Wherever a method is named below, the value is a machine-learned estimate of what it would give, not a calculation or measurement. Some random noise has been added.

Using surrogate HSE06, we find that the total association energy (energy released when the vacancy and all dopants come together, all species neutral) for the PIn2V complex in germanium is 3.4 eV.
Question: For the vacancy-centred Sn2CV cluster in germanium, what is the vacancy-dopant cluster binding energy (amount by which the neutral cluster lies below all its isolated neutral parts) in surrogate HSE06? Answer: 1.7 eV.
With the surrogate HSE06 functional, the pairing energy (isolated neutral defects minus neutral pair, positive if bound) for a defect pair in silicon with the Mn_Si substitutional defect next to Ti substituting for Si works out to 1.38 eV.
Surrogate HSE06 pair stabilization energy (energy saved by combining two neutral defects into a neutral complex) for Ge (Fd-3m) with a substitutional Pt atom sitting right next to a substitutional Cu atom: about 0.2 eV.
What does surrogate HSE06 give for the trap binding energy (last interstitial only, all species neutral, positive if trapped) of a dopant-vacancy complex of composition Te3V in Ge with a single Zn interstitial attached? 2.2 eV.
Method: surrogate HSE06; property: full dissociation energy (cost of separating the cluster into a vacancy and individual dopants, all neutral); structure: the Sb2SeV complex in Ge (Fd-3m); value: 5.2 eV.
Q: What is the surrogate HSE06 complex binding energy (sum of the two neutral formation energies minus that of the neutral pair) for the nearest-neighbour pair of one Sc atom in place of a host Ge atom and one B atom in place of a host Si atom in SiGe (F-43m)? A: 1.0 eV.
Estimated cumulative binding energy for a cluster of three Zn substituted next to a vacancy in Si (Fd-3m) (remark: all defects neutral) (surrogate HSE06): 5.68 eV.
The neutral-pair binding energy that surrogate HSE06 assigns to Al at a site normally held by Ge as a nearest neighbour of Sc at an interstitial site in SiGe, ordered as zinc blende (the real alloy is random) is 1.72 eV.
